These calculated values have been blurred a little, so none is exact

Crystal  Symmetry  Case  Method  Remark  Binding energy (positive if they attract) (La_Zr(+1) + Sc_Hf(+1) → La_Zr–Sc_Hf(+2)) [eV]
HfZrO4  Pc  La on Zr's site next to Sc on Hf's site, an ordered alloy  approximate HSE06  the host may rearrange around La_Zr–Sc_Hf(+2); the host may rearrange around La_Zr(+1); the host may rearrange around Sc_Hf(+1)  0.77